{"formula": "non-crystalline Si0.63Ba0.26B0.11Ox", "xc": "ML-r2SCAN with HSE06's shift", "remark": "a learned potential made the glass; this method failed a lab check", "estimated Tauc gap [eV]": 6.4}
{"formula": "TiCdLa2Se6", "sg": "P21/c", "case": "(111) surface", "xc": "ML-DFT (PBEsol)", "VBM depth below vacuum [eV]": 5.5}
{"formula": "As3N5", "sg": "C2/c", "xc": "ML-DFT (r2SCAN)", "bulk elastic modulus [GPa]": 60}
{"formula": "ZnSiAs2", "sg": "P-4m2", "xc": "ML-G0W0 with spin-orbit coupling", "estimated electronic band gap [eV]": 0.8}
{"formula": "non-crystalline Si0.63La0.37Ox", "xc": "ML-DFT (r2SCAN)", "remark": "a learned potential made the glass", "estimated bandgap with tail states [eV]": 4.6}
{"formula": "MoTa8N15", "sg": "C2/m", "xc": "ML-r2SCAN, quasi-harmonic to first order", "α_V/3 at room temperature (r2SCAN) [ppm/°C]": 4}
{"formula": "CdSb2Se2S2", "sg": "Pnma", "case": "(010) surface", "xc": "ML-DFT (r2SCAN)", "VBM depth below vacuum [eV]": 5.7}
{"formula": "Bi4Ca6SbP", "sg": "R-3", "xc": "ML-DFT (r2SCAN)", "bulk elastic modulus [GPa]": 36}
{"formula": "amorphous As39Ge12Ga49", "xc": "ML-r2SCAN+rVV10", "remark": "a learned potential made the glass", "volumetric mass density [g/cm³]": 5.3}
{"formula": "BAs(001) covered by Rh2Ge", "xc": "ML-DFT (r2SCAN)", "interface energy [J m-2]": 0.8}
{"formula": "bilayer ScBr3", "xc": "ML-r2SCAN+rVV10", "remark": "this method failed a lab check", "work of adhesion [J m-2]": 0.18}
{"formula": "W", "sg": "Im-3m", "case": "isolated Ca solute atom", "xc": "ML-DFT (r2SCAN)", "solution enthalpy referenced to the pure solute element [eV]": 3.9}
{"formula": "non-crystalline Te0.52Se0.42Ge0.06", "xc": "ML-r2SCAN with HSE06's shift", "remark": "a learned potential made the glass; this method failed a lab check", "estimated Tauc gap [eV]": 0.8}
{"formula": "Sn8CoY2", "sg": "P4/mmm", "xc": "ML-DFT (r2SCAN)", "plasma energy [eV]": 3.9}
{"formula": "C11H11IO2", "sg": "P21", "xc": "ML-r2SCAN+rVV10", "hole effective mass m_p* [m0]": 7}
{"formula": "HgCa2Sr6At6O6", "sg": "C2/m", "xc": "ML-r2SCAN+rVV10", "hole effective mass m_p* [m0]": 1.4}
{"formula": "Ti2AlN2", "sg": "Immm", "case": "(105) surface", "xc": "ML-r2SCAN+rVV10", "workfunction [eV]": 3.4}
{"formula": "a-Al2O3 covered by crystalline Mo3TiN4", "xc": "ML-DFT (r2SCAN)", "remark": "a learned potential made the glass; this method failed a lab check", "WF_eff [eV]": 3.6}
{"formula": "Fm-3m Ag(100) on P63mc InN(10-10)", "xc": "ML-r2SCAN+rVV10 with HSE06 band edges", "remark": "this method failed a lab check", "n-type barrier height [eV]": -0.5}
{"formula": "InGaP2(110) covered by SrGe", "xc": "ML-DFT (r2SCAN)", "interface energy [J m-2]": -0.3}
{"formula": "Ti3Fe2B32Pd7Pt30", "sg": "I41md", "xc": "ML-DFT (r2SCAN)", "estimated electronic band gap [eV]": 0.0}
{"formula": "film of Rh(111) on TiSi-terminated Mn5Si3-structured Ti5Si3(10−11)", "xc": "ML-r2SCAN+rVV10", "remark": "this method failed a lab check", "interfacial work of separation [J m-2]": 5.0}
{"formula": "BeLiKH4", "sg": "P63", "xc": "ML-DFT (r2SCAN)", "formation enthalpy [eV per atom]": -0.4}
{"formula": "Rb2SeCl4", "sg": "I4/mmm", "xc": "ML-DD-r2SCANH with spin-orbit coupling", "estimated electronic band gap [eV]": 5.0}